Estimates for ideal, clean interfaces

With ML-r2SCAN+rVV10, we obtain for hexagonal NbB2 (10-11) on top of tetragonal Mo2N (001) an interface separation energy of 3.25 J/m2.